Estimated by a model fitted to DFT

crystal & theory & remark & work of separation [J/m²] \\
\hline
Ir(001) on HfC(001) (rock salt structure) & ML-r2SCAN+rVV10 & this method has passed no lab check, and failed one on pairs that react & 4.12 \\
Fm-3m CoSi2(110) on P63/mmc Lu(10-10) & ML-r2SCAN+rVV10 & - & 3.66 \\
R-3m Sb2Te3(0001) on P63/m Sr3GaN3(10-11) & ML-r2SCAN+rVV10 & - & 0.62 \\
tetragonal InBi (102)/fcc Cu (111) interface & ML-r2SCAN+rVV10 & - & 1.54 \\